{"compound": "La3HfC4", "space_group": "Cmmm", "method": "ML-r2SCAN", "widest phonon gap [cm-1]": 274}
{"compound": "KAl4O2N3", "space_group": "P-4m2, No. 115", "method": "ML-r2SCAN+rVV10", "widest phonon gap [cm-1]": 35}
{"compound": "Sr7Ir(BO3)6", "space_group": "R-3, No. 148", "method": "ML-r2SCAN", "widest phonon gap [cm-1]": 198}
{"compound": "B7W2C", "space_group": "R32", "method": "ML-r2SCAN", "widest phonon gap [cm-1]": 156}
{"compound": "Ge3Se2", "space_group": "R32, No. 155", "method": "ML-r2SCAN", "widest phonon gap [cm-1]": 10}
{"compound": "RuAs", "space_group": "Pm-3m, No. 221", "method": "ML-r2SCAN", "widest phonon gap [cm-1]": 0}
{"compound": "Nd2RhCuSb2O2", "space_group": "P-4m2", "method": "ML-r2SCAN", "widest phonon gap [cm-1]": 50}
{"compound": "K4SbAs3", "space_group": "P-43m, No. 215", "method": "ML-r2SCAN+rVV10", "widest phonon gap [cm-1]": 12}
{"compound": "K2Mo2O7", "space_group": "P-1, No. 2", "method": "ML-r2SCAN", "widest phonon gap [cm-1]": 116}
{"compound": "YSc3Ni3As4", "space_group": "Fm-3m, No. 225", "method": "ML-r2SCAN+rVV10", "widest phonon gap [cm-1]": 4}
{"compound": "Bi5Sb5Ir6O24", "space_group": "R3m, No. 160", "method": "ML-r2SCAN", "widest phonon gap [cm-1]": 31}
{"compound": "RbCo2Se3", "space_group": "Cmcm", "method": "ML-r2SCAN", "widest phonon gap [cm-1]": 22}
{"compound": "Sc6Ga7Al16", "space_group": "Fm-3m", "method": "ML-r2SCAN", "widest phonon gap [cm-1]": 12}
{"compound": "Ba2MoO3F4", "space_group": "Cc, No. 9", "method": "ML-r2SCAN", "widest phonon gap [cm-1]": 176}
{"compound": "VCrRuAl", "space_group": "P4mm", "method": "ML-r2SCAN", "widest phonon gap [cm-1]": 12}
{"compound": "Cr4Bi9Rh3O24", "space_group": "P-1", "method": "ML-r2SCAN+U", "widest phonon gap [cm-1]": 15}